Surrogate-model predictions

Within ML-hybrid DFT (HSE06), Be on W's site next to Nb on W's site in 2H-WSe2 in P63/mmc (remark: shallow levels aren't counted) is found to have a charge-state transition level (2−/3−) referenced to the VBM of 1.18 eV.
Within estimated hybrid DFT (HSE06), a nitrogen divacancy (V_{N}–V_{N}) in beta-Si3N4 (remark: shallow levels aren't counted) is found to have a charge-state transition level (−/2−) referenced to the VBM of 3.48 eV.
A Cu–Cu defect pair (Cu_{Zn}–Cu_{Zn}) in ZnO was studied in ML-predicted hybrid DFT (HSE06) (remark: shallow levels aren't counted), where its charge-state transition level (+/0) referenced to the VBM equals 0.23 eV.
Within surrogate hybrid DFT (HSE06), a vacancy–Ni defect pair (V_{In}–Ni_{i}) in CuAu-type InGaAs2 (an ordered alloy) (remark: shallow levels aren't counted) is found to have a charge-state transition level (0/−) referenced to the VBM of 0.32 eV.